Estimates, from a fitted model

# ML-estimated static dielectric constant ε(0); ML-estimated bulk modulus [GPa]; ML-estimated Debye temperature [K]; ML-estimated formation energy [eV/atom]
CuGeTeO6: 10.7 130 465 -1.33
SrSi2S2O7: 6.5 54 421 -2.47
Cs3GdCl6: 6.4 16 148 -2.45
FeLaO(PO4): 11.8 100 451 -2.88
CsTmO2: 15.1 90 301 -3.03
CaV4O8: 8.1 66 466 -2.74
Al3K3P4: 11.1 37 315 -0.78
SrCd3Ru4O12: 22.3 200 435 -1.45
La12GeO20: 20.7 120 380 -3.61
Rb3Se3Bi: 8.8 14 132 -1.06
MnZr(SiO3)3: 8.2 120 570 -3.13
Ba3Sr2Ta5AgS18: 25.2 49 236 -1.55
Tm2MnTeO6: 15.1 110 348 -2.76
Ge9Te6As10: 22.0 39 217 -0.12
Na0.1Li0.9F: 8.6 64 650 -3.18
Cs3AlSn2O7: 9.6 58 260 -2.19
TiBeO3: 24.7 190 774 -3.19
BaKO7Pd3V: 9.9 65 274 -1.75
trigonal Gd2H2CS2 (space group P-3m1): 16.1 64 298 -1.31
rhombohedral GaMn2CO6 (space group R3): 12.3 140 495 -1.98
K2Se2O7: 6.2 21 241 -1.27
La4INO8: 15.0 90 312 -2.91
erbium orthoaluminate: 15.6 210 598 -3.77
Ba2NbInLa0.0353Nd0.0007O6.05: 30.0 150 450 -2.95